crystal; symmetry; case; theory; remark; result
NiC8H12S4; Pnnm, no. 58; (211) face; ML-r²SCAN+rVV10; -; surface energy 0.15 J/m2
NbSn gate electrode on HfO2, with 4.5 interfacial O atoms per nm²; -; -; ML-r²SCAN; a learned potential made the glass; W_sep (unrelaxed) 2.23 J/m2
Na3Ag3B2O6; P21/c; -; ML-HSE06; -; estimated bandgap 2.62 eV
PdVO4; I41md; (112) surface; an ML model of the study of adsorption in HSE06 (starting from r²SCAN's structures); -; HSE06 adsorption energy of CH3 -0.50 eV
Ba-La-Ir compound BaLa2Ir; R-3m, no. 166; -; ML-r²SCAN; -; shear modulus G 9.2 GPa
BL TaTe4Cl; -; -; ML-r²SCAN+rVV10; this method failed a lab check; work of adhesion (Wad) 0.308 J/m2
RbMgVI6 (rubidium magnesium vanadium iodide); C2/c, no. 15; -; ML-r²SCAN+U; -; bulk modulus 12.3 GPa
Gd4Hf4Se7O7; P-4m2, no. 115; -; ML-r²SCANh; -; static relative permittivity 21.6
Pb5Ru2O9Cl2; P63/mmc, no. 194; -; ML-r²SCAN; without LO-TO splitting; top zone-centre optical mode 786 cm⁻¹
Na2SrBe2F8 (sodium strontium beryllium fluoride); R-3m, no. 166; nickel incorporated on the sodium sublattice; ML-HSE06; further charges may be stable; transition level ε(+1/0) measured from the VBM 5.66 eV
CrFeP (chromium iron phosphide); Pnma, no. 62; (101) face; ML-r²SCAN; -; work function Φ 4.20 eV
Sr2CuNi4Si3 (strontium copper nickel silicide); P-4m2, no. 115; -; ML-r²SCAN; -; free-carrier plasma frequency 4.37 eV
Y5Sb3S; P63/mcm, no. 193; neutral vacant sulfur site, S-rich; ML-r²SCAN; -; energy of formation 4.10 eV
Cd2SeO; P3m1; -; ML-HSE06; -; clamped-ion dielectric permittivity ε(∞) 5.98
crystalline VWN2 gate electrode on SiO2; -; -; ML-r²SCAN; "a learned potential made the glass; this method failed a lab check"; effective work function (EWF) 3.87 eV
Gd6HfHo6F2; R-3m; -; ML-r²SCAN+rVV10; -; enthalpy of formation -0.68 eV atom⁻¹
In0.625Ga0.375As0.8125P0.1875/Hg0.0625Mg0.9375S0.5625Te0.4375 heterostructure on a (001) GaAs substrate; -; -; ML-HSE06 + spin-orbit coupling; this method failed a lab check; band offset VBM(In0.625Ga0.375As0.8125P0.1875) − VBM(Hg0.0625Mg0.9375S0.5625Te0.4375) 0.71 eV
Zr-Ga compound Zr3Ga7; C2/m, no. 12; -; ML-r²SCAN; -; free-carrier plasma frequency 4.28 eV
BiTe2Br4; P-1, no. 2; (-111) face, from the bulk band edges; ML-HSE06; -; VBM depth below vacuum 6.98 eV
tetragonal TbAsO4(110)/tetragonal HfO2(101) heterointerface; -; -; ML-r²SCAN+rVV10 with HSE06 band edges; 4f levels left out; band offset VBM(TbAsO4) − VBM(HfO2) -0.72 eV
melt-quenched amorphous Hf–La–Si–O (20.4 at.% Hf, 7.6 at.% La, 6.6 at.% Si and 65.4 at.% O); -; -; ML-r²SCAN with HSE06's shift; "a learned potential made the glass; this method failed a lab check"; estimated Tauc bandgap Eg 5.71 eV
cubic BaTe(100) deposited on tetragonal TeO2(101); -; -; ML-r²SCAN+rVV10; this method failed a lab check; ideal work of separation (W_sep) 0.61 J/m2
1L-PdSe2 supported on CoSi2(111); -; -; ML-r²SCAN+rVV10; -; Wad (unrelaxed) 2.07 J/m2
Ba-Sn compound Ba2Sn; Pnma, no. 62; manganese incorporated on the tin sublattice, at the chemical potential limit most favorable to the defect; ML-r²SCAN with HSE06 band edges; further charges may be stable; formation energy for EF in the middle of the band gap 0.71 eV